# A fitted model's guesses for possibly hypothetical materials (not first-principles results)

Ga48Ir9Pd3PtRh3 (P4/mmm, no. 123) by ML-DFT (r2SCAN) → magnetisation 0.019 T
KNaS2Zn (Cmme, no. 67) by ML-DFT (r2SCAN) → hole density of states mass 2.60 m_e